AlCuNa2As2 (Ibam)
functional: ML-r²SCAN
hole eff. mass: 0.53 m₀